# Surrogate-model predictions

When Zn<sub>4</sub>CdGe<sub>3</sub>Se<sub>8</sub> (space group R3, no. 146) is calculated with ML-HSE06, the estimated band gap is 2.0 eV.